Properties predicted by machine learning for known or invented materials (not calculations):

With ML-DFT-r2SCAN, we obtain for Ga2Co3Cu3Hg3S12 (space group Pna21) a rigidity modulus of 26.2 GPa. With ML-r²SCAN+rVV10, we obtain for K₂Cd₂SeSO (space group P3̄1c) an average electron effective mass of 0.256 m0.